Predictions of a model fitted to DFT (not calculations):

According to ML-r²SCAN+U, rhombohedral V$_2$InRhO$_6$ (#146) (remark: without LO-TO splitting) has a highest zone-center phonon frequency of 649 cm⁻¹.
At the ML-r2SCAN level, rhombohedral RbSbO$_3$ (#148) (remark: without LO-TO splitting) shows a highest zone-center phonon frequency of 674 cm⁻¹.
According to ML-r²SCAN+U, orthorhombic CaFeO(CoO$_3$) (#62) (remark: without LO-TO splitting) has a highest zone-center phonon frequency of 715 cm⁻¹.
At the ML-r2SCAN level, Sn3(P2O7)2 (P21/c) (remark: without LO-TO splitting) shows a highest zone-center phonon frequency of 1268 cm⁻¹.